Machine-learning estimates, not calculations

ML-estimated r2SCAN+rVV10 predicts that Pnma LaGaO3(001) on R-3m KPrO2(10-14) has a work per unit area to separate the interface into two free surfaces of 0.9 J m-2.
ML-estimated r2SCAN+rVV10 gives Ru (0001) (P63/mmc) on ScNi2 (100) (Fd-3m) a work per unit area to separate the interface into two free surfaces of 4.2 J m-2.
ML-estimated r2SCAN+rVV10 predicts that Ba2ZnBi2 (010) (Ibam) on Sc4C3 (100) (I-43d) has a work per unit area to separate the interface into two free surfaces of 1.1 J m-2.
ML-estimated r2SCAN+rVV10 predicts that Cu (001)/Si-ended V3Si (111) (remark: this method has passed no lab check, and failed one on pairs that react) has a reversible work per unit area to separate the interface into two free surfaces of 3.3 J m-2.